These calculated values have been blurred a little, so none is exact

When P on Si's site next to S on O's site in α-quartz SiO2 is calculated with approximate HSE06, the binding energy in the neutral charge state is 1.15 eV.

When the La_Hf-Y_Hf complex in monoclinic HfO2 is calculated with approximate HSE06, the binding energy (positive if they attract) (La_Hf(-1) + Y_Hf(-1) → La_Hf–Y_Hf(-2)) is 0.12 eV.

When substitutional Te on the P site paired with substitutional Te on the P site at nearest-neighbour distance in cubic GaP is calculated with approximate HSE06 (remark: the host may rearrange around Te_P–Te_P(0)), the fixed-charge binding energy (q = 0) is 0.11 eV.

When the Al_Ga-V_Ga pair in wurtzite GaN (P63mc) is calculated with approximate HSE06, the fixed-charge binding energy (q = +1) is -0.12 eV.

When the nearest-neighbour pair of a single P atom replacing Si and P on the Si sublattice in 3C-SiC is calculated with approximate HSE06, the binding energy (positive if they attract) (P_Si(+1) + P_Si(+1) → P_Si–P_Si(+2)) is -0.61 eV.

When Ge on the Si sublattice next to an extra Cl atom between lattice sites in diamond cubic Si (Fd-3m) is calculated with approximate HSE06, the fixed-charge binding energy for Ge_Si(0) + Cl_i(+1) → Ge_Si–Cl_i(+1) is -0.07 eV.

When a single C atom replacing N next to Li occupying one Al site in wurtzite AlN (P63mc) is calculated with approximate HSE06 (remark: C_N–Li_Al can rearrange into a lower defect), the binding energy of the complex formed via C_N(-1) + Li_Al(-2) → C_N–Li_Al(-3) is -1.55 eV.

We ran approximate HSE06 on the first-neighbour pair formed by Sn at a site normally held by In and Ga at a site normally held by Zn in InGaZnO4 (P2/m) (an ordered alloy) and found that its energy released by the reaction Ga_Zn(+1) + Sn_In(+1) → Ga_Zn–Sn_In(+2) is -0.35 eV.

When the H_i-O_i complex in α-Al2O3 is calculated with approximate HSE06, the binding energy in the neutral charge state is 2.88 eV.

When C at a site normally held by Si directly beside the C-on-Si substitution in β-Si3N4 is calculated with approximate HSE06 (remark: C_Si–C_Si(-4) may not be converged), the association energy for C_Si(-2) + C_Si(-2) → C_Si–C_Si(-4) is 1.66 eV.

When Ge on C's site next to O on C's site in diamond is calculated with approximate HSE06, the binding energy (positive if they attract) (Ge_C(0) + O_C(-2) → Ge_C–O_C(-2)) is 2.91 eV.

We ran approximate HSE06 on the first-neighbour pair formed by Ca substituting for Zr and Cl on the O sublattice in monoclinic ZrO2 (P21/c) and found that its binding energy (positive if they attract) (Ca_Zr(-2) + Cl_O(+1) → Ca_Zr–Cl_O(-1)) is 1.05 eV.

When the Cd_In-Cd_In complex in zinc-blende InP is calculated with approximate HSE06 (remark: the host may rearrange around Cd_In–Cd_In(+1)), the binding energy for Cd_In(-1) + Cd_In(-1) + 3 h⁺ → Cd_In–Cd_In(+1) is 0.25 eV.